# Output of a DFT surrogate for materials that may not exist (not simulated directly)

* rhombohedral Na$_3$Lu$_5$Ag$_2$O$_{10}$ (R$\bar{3}$m, No. 166): ML-r²SCAN bulk modulus 103 GPa
* YTiAu4 (P4/mmm): ML-r²SCAN plasma frequency 3.01 eV